# Properties predicted by machine learning for known or invented materials

[ML-r2SCAN+rVV10] amorphous N70B30 oxide (remark: a learned potential made the glass): ρ = 3.06 g/cm³
[ML-r2SCAN+rVV10] amorphous B2O3/GeO2-doped SiO2 (11.1 mol% B2O3 and 10 mol% GeO2) (remark: a learned potential made the glass): ρ = 2.28 g/cm³
[ML-r2SCAN+rVV10] amorphous S55Sb45 (remark: a learned potential made the glass): ρ = 4.23 g/cm³
[ML-DFT (r2SCAN)] amorphous Co14Fe76Hf10 (remark: a learned potential made the glass): ρ = 8.91 g/cm³
[ML-r2SCAN+rVV10] amorphous Zr41Hf36Zn16Ba7 oxynitride with 28% N (remark: a learned potential made the glass): ρ = 7.12 g/cm³
[ML-r2SCAN+rVV10] amorphous Y2O3-Nb2O5-La2O3-Al2O3 (16 mol% Nb2O5, 12 mol% La2O3 and 12 mol% Al2O3, balance Y2O3) (remark: a learned potential made the glass): ρ = 5.15 g/cm³
[ML-r2SCAN+rVV10] amorphous Ag36S46Se18 (remark: a learned potential made the glass): ρ = 5.32 g/cm³
[ML-r2SCAN+rVV10] amorphous TiO2-HfO2-Y2O3-Nb2O5 (35.6 mol% HfO2, 5.6 mol% Y2O3 and 5.6 mol% Nb2O5, balance TiO2) (remark: a learned potential made the glass): ρ = 6.01 g/cm³
[ML-r2SCAN+rVV10] amorphous Ta2O5-Bi2O3 (28 mol% Bi2O3, balance Ta2O5) (remark: a learned potential made the glass): ρ = 8.02 g/cm³
[ML-r2SCAN+rVV10] amorphous In54Sn35Si11 oxide (remark: a learned potential made the glass): ρ = 6.31 g/cm³
[ML-r2SCAN+rVV10] amorphous Li0.75Zr0.25OxNy (N/(N+O) = 0.12) (remark: a learned potential made the glass): ρ = 3.55 g/cm³
[ML-r2SCAN+rVV10] amorphous Si0.53Al0.28Ge0.19OxNy (N/(N+O) = 0.3) (remark: a learned potential made the glass): ρ = 3.10 g/cm³
[ML-r2SCAN+rVV10] amorphous Al0.53Mg0.19B0.14Ca0.14OxNy (N/(N+O) = 0.15) (remark: a learned potential made the glass): ρ = 2.88 g/cm³
[ML-r2SCAN+rVV10] amorphous As19Ge8Se73 (remark: a learned potential made the glass): ρ = 4.28 g/cm³
[ML-r2SCAN+rVV10] amorphous SiO2-ZnO-Ta2O5 (39.6 mol% ZnO and 4.2 mol% Ta2O5, balance SiO2) (remark: a learned potential made the glass): ρ = 3.78 g/cm³
[ML-r2SCAN+rVV10] amorphous Zn69Sc31 oxide (remark: a learned potential made the glass): ρ = 4.95 g/cm³